Estimated by a model fitted to DFT

formula, space group, system, functional, result
zinc-blende ZnS, -, La on Zn's site next to Zr on Zn's site, ML-estimated HSE06, "energy lowering upon pairing, La_Zn(+1) + Zr_Zn(0) → La_Zn–Zr_Zn(+1) 0.25 eV"
ferroelectric orthorhombic HfO2, -, Mg_Hf-S_O pair, ML-HSE06, binding energy in the neutral charge state 3.5 eV
C, Fd-3m, P on C's site next to interstitial H, ML-predicted HSE06, binding energy (positive if they attract) (P_C(+1) + H_i(+1) → P_C–H_i(+2)) -1.22 eV
"crystalline InGaZnO4, with Ga and Zn ordered in rows", -, single Sb atom replacing Zn and a single Sc atom replacing In on neighbouring sites, ML-predicted HSE06, fixed-charge binding energy (q = +3) 0.08 eV
diamond-cubic Ge, -, substitutional P on the Ge site adjacent to an interstitial Cl atom, estimated HSE06, binding energy evaluated at mid-gap 0.05 eV
monoclinic ZrO2, -, Sc occupying one Zr site in the first coordination shell of a single Zr atom replacing O, estimated HSE06, neutral binding energy 4.06 eV
cubic BN, -, As occupying one N site directly beside a single N interstitial, surrogate HSE06, charge-neutral pair binding energy 0.34 eV
zinc-blende SiGe, -, "one Sn atom in place of a host Ge atom as a nearest neighbour of Mg on the Ge sublattice, an ordered alloy", ML-estimated HSE06, binding energy with pair and constituents neutral 0.24 eV